Estimates, from a fitted model

For each compound: ML-estimated Debye temperature [K]; ML-estimated atomic volume Ω [Å³]
Ce₄P₃O is 308 23.4
As₂Ni₃S₂ (C2/m) is 310 15.07
LuSb₂Pt₄ is 183 18.74
Mn-Co-Rh-Al compound MnCo₀.₉₄Rh₀.₀₆Al₁₂ is 517 15.37
cerium copper oxide Ce₄Cu₂O is 180 23.7
Br₂F is 135 26.2
barium iridium antimonide BaIr₂Sb₂ is 194 23.9
Ba2NaS6ScTi is 287 23.8